formula	theory	remark	predicted Tauc gap [eV]
amorphous phosphorus hafnium titanium oxide (Hf/(P+Hf+Ti) = 0.17, Ti/(P+Hf+Ti) = 0.15)	ML-r2SCAN with HSE06's shift	a learned potential made the glass; this method failed a lab check	4.30
amorphous germanium silicon calcium oxide (Si/(Ge+Si+Ca) = 0.33, Ca/(Ge+Si+Ca) = 0.31)	ML-r2SCAN with HSE06's shift	a learned potential made the glass; this method failed a lab check	5.15
amorphous ScAlON (25.9 at.% Sc, 16.5 at.% Al, 45.5 at.% O and 12.1 at.% N)	ML-r2SCAN with HSE06's shift	a learned potential made the glass; this method failed a lab check	4.24
amorphous Si56B35Zr9 oxide	ML-r2SCAN with HSE06's shift	a learned potential made the glass; this method failed a lab check	6.30
amorphous Sb–Se–S (21 at.% Sb, 51 at.% Se and 28 at.% S)	ML-r2SCAN with HSE06's shift	a learned potential made the glass; this method failed a lab check	1.36
amorphous tin bismuth oxide (Bi/(Sn+Bi) = 0.29)	ML-r2SCAN with HSE06's shift	a learned potential made the glass; this method failed a lab check	2.84
amorphous zirconium aluminum boron oxide (Al/(Zr+Al+B) = 0.39, B/(Zr+Al+B) = 0.22)	ML-r2SCAN with HSE06's shift	a learned potential made the glass; this method failed a lab check	5.40
amorphous silicon aluminum barium oxide (Al/(Si+Al+Ba) = 0.23, Ba/(Si+Al+Ba) = 0.15)	ML-r2SCAN with HSE06's shift	a learned potential made the glass; this method failed a lab check	6.55
amorphous zirconium silicon aluminum hafnium oxide (Si/(Zr+Si+Al+Hf) = 0.22, Al/(Zr+Si+Al+Hf) = 0.19, Hf/(Zr+Si+Al+Hf) = 0.06)	ML-r2SCAN with HSE06's shift	a learned potential made the glass; this method failed a lab check	5.39
amorphous Ti–Si–Sb (27 at.% Ti, 68 at.% Si and 5 at.% Sb)	ML-r2SCAN with HSE06's shift	a learned potential made the glass; this method failed a lab check	2.05
amorphous La–Ge (83 at.% La and 17 at.% Ge)	ML-r2SCAN with HSE06's shift	a learned potential made the glass; this method failed a lab check	2.16
amorphous aluminum tantalum oxide (Ta/(Al+Ta) = 0.15)	ML-r2SCAN with HSE06's shift	a learned potential made the glass; this method failed a lab check	5.16
amorphous W72Si15Co13 oxide	ML-r2SCAN with HSE06's shift	a learned potential made the glass; this method failed a lab check	4.09
amorphous Ge–P–Te–Se (27 at.% Ge, 11 at.% P, 41 at.% Te and 21 at.% Se)	ML-r2SCAN with HSE06's shift	a learned potential made the glass; this method failed a lab check	0.71
amorphous Ge6Te73Se21	ML-r2SCAN with HSE06's shift	a learned potential made the glass; this method failed a lab check	0.62
amorphous SiAlYBON (13.5 at.% Si, 11.6 at.% Al, 9.3 at.% Y, 4.3 at.% B, 54.6 at.% O and 6.7 at.% N)	ML-r2SCAN with HSE06's shift	a learned potential made the glass; this method failed a lab check	5.56
amorphous silicon aluminum tantalum lanthanum oxide (Al/(Si+Al+Ta+La) = 0.33, Ta/(Si+Al+Ta+La) = 0.21, La/(Si+Al+Ta+La) = 0.11)	ML-r2SCAN with HSE06's shift	a learned potential made the glass; this method failed a lab check	5.39
amorphous boron indium oxide (B0.54In0.46O1.5)	ML-r2SCAN with HSE06's shift	a learned potential made the glass; this method failed a lab check	3.71
amorphous Sb36Te40Se24	ML-r2SCAN with HSE06's shift	a learned potential made the glass; this method failed a lab check	0.82
amorphous Ga–Sb–S (26 at.% Ga, 3 at.% Sb and 71 at.% S)	ML-r2SCAN with HSE06's shift	a learned potential made the glass; this method failed a lab check	1.93
amorphous lanthanum calcium oxide (Ca/(La+Ca) = 0.18)	ML-r2SCAN with HSE06's shift	a learned potential made the glass; this method failed a lab check	4.78
amorphous Sb–Te (27 at.% Sb and 73 at.% Te)	ML-r2SCAN with HSE06's shift	a learned potential made the glass; this method failed a lab check	0.54
amorphous Ag–Ge–Te–S (8 at.% Ag, 7 at.% Ge, 46 at.% Te and 39 at.% S)	ML-r2SCAN with HSE06's shift	a learned potential made the glass; this method failed a lab check	0.60
amorphous aluminum titanium tungsten oxide (Ti/(Al+Ti+W) = 0.24, W/(Al+Ti+W) = 0.06)	ML-r2SCAN with HSE06's shift	a learned potential made the glass; this method failed a lab check	4.24
amorphous Ge52Se32Te16	ML-r2SCAN with HSE06's shift	a learned potential made the glass; this method failed a lab check	0.55
amorphous Ge–Te–Se (12 at.% Ge, 68 at.% Te and 20 at.% Se)	ML-r2SCAN with HSE06's shift	a learned potential made the glass; this method failed a lab check	0.69
amorphous germanium yttrium oxide (Y/(Ge+Y) = 0.06)	ML-r2SCAN with HSE06's shift	a learned potential made the glass; this method failed a lab check	4.73
amorphous Ti–In–Sb (81 at.% Ti, 13 at.% In and 6 at.% Sb)	ML-r2SCAN with HSE06's shift	a learned potential made the glass; this method failed a lab check	2.66
amorphous barium magnesium sodium oxide (Mg/(Ba+Mg+Na) = 0.28, Na/(Ba+Mg+Na) = 0.24)	ML-r2SCAN with HSE06's shift	a learned potential made the glass; this method failed a lab check	3.72
amorphous tin tantalum zinc indium oxide (Ta/(Sn+Ta+Zn+In) = 0.24, Zn/(Sn+Ta+Zn+In) = 0.17, In/(Sn+Ta+Zn+In) = 0.03)	ML-r2SCAN with HSE06's shift	a learned potential made the glass; this method failed a lab check	3.29
amorphous SiCaON (34 at.% Si, 7.5 at.% Ca, 24.6 at.% O and 33.9 at.% N)	ML-r2SCAN with HSE06's shift	a learned potential made the glass; this method failed a lab check	4.99
amorphous hafnium tantalum germanium aluminum oxide (Ta/(Hf+Ta+Ge+Al) = 0.14, Ge/(Hf+Ta+Ge+Al) = 0.14, Al/(Hf+Ta+Ge+Al) = 0.12)	ML-r2SCAN with HSE06's shift	a learned potential made the glass; this method failed a lab check	5.12